At the ML-r²SCAN level, a dilute solid solution of vanadium in hexagonal indium (In) (space group P63/mmc, #194) shows a heat of solution from its element of 0.92 eV.

At the ML-r²SCAN+rVV10 with HSE06 band edges level, a vacancy on the tin sublattice (VSn) in trigonal SnS3 (tin sulfide) (space group P-3, #147) (in the growth that favours it most) (remark: further charges may be stable) shows a formation energy with Fermi level in mid gap of 1.41 eV.

At the ML-r²SCAN level, monoclinic La4Ta9Zn3Ir12Au4 (space group Cm, #8) shows a shear modulus of 61 GPa.

At the ML-r²SCAN with HSE06 band edges level, Nb4N5 on a 3C-SiC(001) substrate (remark: this method failed a lab check) shows an electron barrier of 0.47 eV.

According to ML-r²SCAN+rVV10, R-3m HgIn(01-12) on F-43m BP(100), fit 2 (remark: this method failed a lab check) has a work of separation of 1.92 J/m².

At the ML-DD-RSH-CAM level, a chlorine-for-sulfur substitution (ClS) in monoclinic scandium(III) sulfide (Sc2S3) (space group C2/m, #12) (remark: further charges may be stable) shows a transition level above valence band (+1/0) of 2.19 eV.

According to ML-r²SCAN, the (102) surface of TlCu2TaSe4 (space group P-42m) has a surface energy of 0.29 J/m².

At the ML-r²SCAN level, the crystalline ReTa/amorphous Al2O3 interface (remark: a learned potential made the glass) shows a unrelaxed work of separation of 3.20 J/m².

According to ML-r²SCAN, the (010) surface plane of orthorhombic YInN2 (yttrium indium nitride) (space group Pna21, #33) has a surface energy of 1.39 J/m².

According to ML-r²SCAN, the (100) surface of Hf5ZnSnP2 (space group Cmcm) has a surface energy of 1.83 J/m².

According to ML-r²SCAN+rVV10 with HSE06 band edges, a tellurium antisite on the zinc site (TeZn) in tetragonal HgZn3Te4 (mercury zinc telluride) (space group P-4m2, #115) (in the growth that favours it most) (remark: further charges may be stable) has a formation energy with Fermi level in mid gap of 1.57 eV.

At the ML-r²SCAN with HSE06 band edges level, WN on an InGaAs2(001) substrate (remark: this method failed a lab check) shows an electron barrier of -0.22 eV.

According to an ML model of a dielectric-dependent hybrid + SOC, the LaGaO3/LaGa0.5Sc0.5O3 heterojunction, (001) orientation, at the in-plane lattice constant of Sr0.5Ca0.5HfO3 (remark: this method failed a lab check) has a hole barrier from the first layer into the second of 0.03 eV.

According to an ML model of a learned potential, amorphous (La2O3)0.266(SiO2)0.392(MgO)0.342 has a density of 4.59 g/cm³.

According to ML-r²SCAN with HSE06 band edges, a vacancy on the oxygen sublattice (VO) in monoclinic silica (SiO2) (space group P2/m, #10) (in the growth that favours it most) (remark: further charges may be stable) has a formation energy with Fermi level in mid gap of 1.29 eV.

At the ML-r²SCAN+rVV10 with HSE06 band edges level, the rhombohedral KBiS2(10-14)/cubic AlSb(110) heterojunction shows a valence offset (film less substrate) of -1.61 eV.